Surrogate-model predictions

4H-SiC, F_C-Nb_C complex / surrogate HSE06 (remark: shallow levels aren't counted) / transition level above valence band (+4/+2) 0.38 eV
HfO2, Fe(i) with charge +1, monoclinic / ML-predicted r2SCAN / energy barrier for diffusion (excluding formation) 2.86 eV